Surrogate-model predictions

At the ML-estimated r2SCAN+rVV10 level, VRh3(110) on a MgO2H2(0001) substrate (remark: this method failed a lab check: work of separation) shows a work of separation of 0.72 J m-2.